Within ML-HSE06, UO3 (P63, hexagonal) is found to have an estimated E_g (direct) of 3.6 eV.

Hf12H22Br10O8 (P-1) was studied in ML-HSE06, where its estimated E_g (direct) equals 2.9 eV.

Within ML-r²SCAN+U, ZrP2O6 (I4/mmm, tetragonal) is found to have an estimated E_g (direct) of 4.3 eV.

Within ML-HSE06, HfTaN3 (C2/m) is found to have an estimated E_g (direct) of 2.0 eV.

Within ML-HSE06, BaTlRbH6 (P-1, triclinic) is found to have an estimated E_g (direct) of 3.0 eV.

Within ML-r²SCAN+U, RhCoF5 (Immm, orthorhombic) is found to have an estimated E_g (direct) of 1.6 eV.

Within ML-HSE06, HfAlBO5 (C2/m, monoclinic) is found to have an estimated E_g (direct) of 6.3 eV.

HgBe2Fr2Cl8 (Cm, monoclinic) was studied in ML-HSE06, where its estimated E_g (direct) equals 4.3 eV.

Within ML-r²SCAN+U, NaYbPtO4 (Imma) is found to have an estimated E_g (direct) of 1.0 eV.

Within ML-HSE06, CuIn6Ti3Rb5Br22 (P-1, triclinic) is found to have an estimated E_g (direct) of 2.0 eV.

Within ML-r2SCAN, MoZn2O5 (C2/c, monoclinic) is found to have an estimated E_g (direct) of 2.1 eV.

Within ML-r²SCAN+U, Si6N2C4O16S (Fddd, orthorhombic) is found to have an estimated E_g (direct) of 4.1 eV.

Rb3Ca5Y3Te3S8 (P-1) was studied in ML-HSE06, where its estimated E_g (direct) equals 2.5 eV.

HfUCs2N4 (P2/m, monoclinic) was studied in ML-r2SCAN, where its estimated E_g (direct) equals 1.1 eV.

CdHF13V2 (P21/c, monoclinic) was studied in ML-HSE06, where its estimated E_g (direct) equals 5.0 eV.

Within ML-r2SCAN, TiK3La2Ca3F18 (P1, triclinic) is found to have an estimated E_g (direct) of 1.3 eV.